amorphous SiO2/HfO2 with an oxide layer of 75% Rb and 25% Zr / ML-r²SCAN (remark: a learned potential made the glass; this method failed a lab check; the HfO2 is largely crystalline) / Vth change: -1.631 V
Mn(TeO3)2 (Pa-3), neutral O vacancy, O-rich / ML-r²SCAN / E_f: 2.37 eV